Neural-network predictions (not calculations)

[ML-DFT-r2SCAN] ScHf2Co9 (#123): L* value = 81
[ML-DFT-r2SCAN] Sc2Ti2C3 (C2/m): L* value = 70
[ML-DFT-r2SCAN] Mg2Sn4Ge (I4/mmm): L* value = 89
[ML-DFT-r2SCAN] Pd5Ni4Pt (#123): L* value = 87
[ML-DFT-r2SCAN] ZnCo4B2Pt (#12): L* value = 80
[ML-DFT-r2SCAN] TaPtPd2 (#139): L* value = 78
[ML-DFT-r2SCAN] La3CaAl4 (P4/mmm): L* value = 83
[ML-DFT-r2SCAN] V5Fe5Cu2Ni5Pt3 (#111): L* value = 83